Estimates from a network trained on simulations for materials that may not exist (not calculations).

crystal; symmetry; system; functional; remark; result
tetragonal Ca2Ag2NiO2S2; #139; -; ML-r2SCAN shifted to the HSE06 gap; -; absorption threshold for vertical transitions at α = 10 μm⁻¹ 2.84 eV
triclinic BaRa3ZrSi3O12; #2; oxygen vacancy (V_O), growth conditions most conducive to defect formation; ML-r2SCAN with HSE06 band edges; further charges may be stable; E_form at the VBM (q = +2) -5.61 eV
monoclinic TiTeO5; #15; -; ML-r2SCAN shifted to the HSE06 gap; -; absorption threshold for vertical transitions at α = 10 μm⁻¹ 4.44 eV
Sc2MgPt4Pd; P-31m; -; ML-DFT (r2SCAN); -; T_vis of a 10 nm film 27.5 %
(11-1)-oriented monoclinic YNbO4 surface; #14; from the bulk band edges; ML-hybrid DFT (HSE06); -; electron affinity 3.71 eV
orthorhombic SrZn3Al2; #62; -; ML-DFT (r2SCAN); -; electronic DOS g(E_F) 0.262 per eV per atom
Cs3Ba2Br7; I4/mmm; -; ML-r2SCAN + SOC; -; spin-orbit-induced spin splitting in the valence band 0.00 meV
BeF2; P42/m; -; ML-r2SCAN shifted to the HSE06 gap; -; long-wavelength index of refraction 1.370
triclinic Tl2GeS4; #2; -; ML-r2SCAN + SOC; -; valence-band linear Rashba/Dresselhaus spin-splitting coefficient 0.0000 eV Å
orthorhombic InTe4As7Se8; #31; T = 300 K; ML-r2SCAN+rVV10; -; tunnelling contribution as a percentage of thermal conductivity 24.9
Sc3Cu2Ga9; Immm; -; ML-r2SCAN+rVV10; -; elastic modulus 129 GPa
SbAgP2S6; P-31c; -; ML-r2SCAN+rVV10; -; constant-volume specific heat capacity at 298 K 0.454 J/(g K)